These notes report only estimates from a machine-learned model of what the named methods would give, not calculations or measurements. Some random noise has been added.

Applied to a layer of Bi(0001) on a substrate of Ta-ended TaB2(0001) (aluminium diboride structure) with 2.4e14 atoms/cm² of O sandwiched between them (remark: not checked against measurements), ML-predicted r2SCAN gives the relaxed adhesion energy (work per area to split the interface, minimized over which surface keeps the impurity) as about 1.24 J/m².
For an interface holding B at a coverage of 1/4 ML between Zn(0001) and LaScO3(100) (orthorhombic perovskite structure) (remark: not checked against measurements), the ML-predicted r2SCAN work of separation is 1.08 J/m2.
Within ML-predicted HSE06, the neutral complex binding energy for As on the C sublattice and interstitial Cl in adjacent positions in the diamond lattice comes to about 4.3 eV.
ML-predicted r2SCAN interfacial segregation energy (energy at the preferred interface site, taking the semiconductor interior as zero) for Al occupying one Si site placed at the amorphous ZrO1.71N0.19-on-SiGe3(001) interface (remark: an idealized interface; a learned potential made the glass): -0.84 eV.
The predicted relaxed work of separation for the interface between Co(0001) and TaN-ended ε-Fe2N-type Ta2N(-12-11) containing Cl at 10.8 atoms per nm² (remark: this method has passed no lab check, and failed one on pairs that react), using ML-predicted r2SCAN+rVV10, is 0.8 J/m2.
Checked the ML-predicted r2SCAN relaxed film-substrate work of separation for Sn(100) on TaN(001) (rock salt structure) with Cl at 0.80 monolayer coverage where the two meet (remark: not checked against measurements) and got 0.2 J/m2.
With exchange and correlation described by ML-predicted r2SCAN, the best-site segregation energy for the Mg_Ge substitutional defect at an interface site in the amorphous Sc0.9Si0.1O1.55/Ge(001) stack (remark: an idealized interface; a learned potential made the glass) is -2.3 eV.
Method: ML-predicted HSE06; property: pair binding energy; structure: the 1NN complex of N on the Se sublattice with one Ta atom in an interstitial position in bulk 2H-WSe2 (remark: all defects neutral); value: about 3.1 eV.
For the association energy (energy released on pairing, with all species neutral) for the nearest-neighbour configuration of one Ru atom in place of a host Si atom and the Pd interstitial in SiGe, the ML-predicted HSE06 value is about 1.5 eV.
In the ML-predicted HSE06 description of the 1NN complex of a single C atom replacing O with a vacant Ti site in tetragonal SrTiO3, the binding energy (neutral pair relative to its separate neutral parts, positive if bound) is 5.53 eV.
What does ML-predicted HSE06 give for the pair binding energy of the nearest-neighbour configuration of a vacancy on the Zn sublattice and one Co atom in place of a host Zn atom in wurtzite ZnO (remark: all defects neutral)? 2.5 eV.
For the work of separation of SrF2(111) (fluorite structure) coated with Sb(0001), with 10.8 atoms of Al per square nanometre at the boundary (remark: not checked against measurements), ML-predicted r2SCAN yields 0.2 J/m2.
ML-predicted r2SCAN predicts the interfacial segregation energy for an extra Mo atom between lattice sites at the buried interface of VGe2 (CrSi2 type)-covered Si(001) (remark: an idealized interface) to be -1.6 eV.
